Estimates for ideal, clean interfaces

antifluorite Ir2P (110)/cubic YSe (100) junction by ML-r2SCAN+rVV10 => work of separation W_sep 2.55 J m⁻²
tetragonal TaAs (103)/cubic Li2Te (111) junction by ML-r2SCAN+rVV10 (remark: this method failed a lab check: work of separation) => work of separation W_sep 0.52 J m⁻²
body-centered tetragonal In (101)/tetragonal Zr2Ni (110) junction by ML-r2SCAN+rVV10 => work of separation W_sep 2.9 J m⁻²
bcc Ta (100)/B2 TiTc (100) junction by ML-r2SCAN+rVV10 => work of separation W_sep 5.16 J m⁻²
rhombohedral Sb (0001)/scheelite CaWO4 (112) junction by ML-r2SCAN+rVV10 (remark: this method failed a lab check: work of separation) => work of separation W_sep 0.34 J m⁻²
α-V2C (110)/orthorhombic CrSBr (001) junction by ML-r2SCAN+rVV10 (remark: this method failed a lab check: work of separation) => work of separation W_sep 0.85 J m⁻²
tetragonal ZrAl3 (001)/tetragonal PbTiO3 (100) junction by ML-r2SCAN+rVV10 (remark: this method failed a lab check: work of separation) => work of separation W_sep 2.23 J m⁻²
Pm-3m VRh3(100) on P63/mcm Hf5Ge3(10-10) by ML-r2SCAN+rVV10 => work of separation W_sep 4.95 J m⁻²
tetragonal SnO (001)/tetragonal CaHCl (001) junction by ML-r2SCAN+rVV10 => work of separation W_sep 0.35 J m⁻²
P4/nmm ZrS(001) on Pm-3n W(100) by ML-r2SCAN+rVV10 => work of separation W_sep 3.28 J m⁻²
orthorhombic ZrPtGe (001)/L10 MnPt (001) junction by ML-r2SCAN+rVV10 => work of separation W_sep 3.91 J m⁻²
hexagonal NiSb (10-11)/hexagonal WSe2 (0001) junction by ML-r2SCAN+rVV10 (remark: this method failed a lab check: work of separation) => work of separation W_sep 0.81 J m⁻²
P21/m TaS3(10-2) on Fdd2 TiP2S6(110) by ML-r2SCAN+rVV10 (remark: this method failed a lab check: work of separation) => work of separation W_sep 0.34 J m⁻²
bcc Ta (110)/orthorhombic Ag2BaSnS4 (001) junction by ML-r2SCAN+rVV10 (remark: this method failed a lab check: work of separation) => work of separation W_sep 2.93 J m⁻²
P4/mmm TiAlN2(001) [rock salt (100)] on I4/m Hf5Te4(110) by ML-r2SCAN+rVV10 => work of separation W_sep 1.29 J m⁻²
rhombohedral RbErS2 (0001)/monoclinic PbTi3O7 (001) junction by ML-r2SCAN+rVV10 => work of separation W_sep 0.69 J m⁻²